Machine-learning estimates, not calculations

ML-HSE06 run on 2H-WS2 (space group P63/mmc), Sn on W's site next to a vacancy of W finished: complex binding energy (isolated defects minus complex) for (Sn_W-V_W)^{×} from Sn_W^{×} + V_W^{×} = 0.96 eV
estimated HSE06 run on α-Al2O3 (space group R-3c), Lu–C defect pair (LuAl–CO) finished: complex binding energy (isolated defects minus complex) for (C_O-Lu_Al)^{•} from C_O^{•} + Lu_Al^{×} = 0.53 eV
ML-HSE06 run on wurtzite GaN (space group P63mc), Re on Ga's site next to interstitial Be finished: complex binding energy (isolated defects minus complex) for (Re_Ga-Be_i)^{••} from Re_Ga^{×} + Be_i^{••} = 0.52 eV
ML-estimated HSE06 run on CaF2 (space group Fm-3m), Sr–Al defect pair (SrCa–AlCa) finished: complex binding energy (isolated defects minus complex) for (Al_Ca-Sr_Ca)^{•} from Al_Ca^{•} + Sr_Ca^{×} = 0.28 eV
surrogate HSE06 run on HfZrO4 (space group Pc), P–La defect pair (PO–LaHf), ordered mixed crystal (remark: shallow levels aren't counted) finished: transition level (0/−2) above E_v = 2.97 eV
ML-estimated HSE06 run on B4 ZnO, Cl–S defect pair (Cl_i–S_O) finished: complex binding energy (isolated defects minus complex) for Fermi energy at the valence band edge = -0.09 eV
ML-HSE06 run on monoclinic HfO2 (space group P21/c), C–Be defect pair (CO–BeHf) finished: complex binding energy (isolated defects minus complex) for neutral pair from neutral constituents = 6.41 eV
ML-predicted HSE06 run on 4H-SiC, Mg–In defect pair (MgSi–InSi) (remark: shallow levels aren't counted) finished: donor level (+1/0) above E_v = 0.09 eV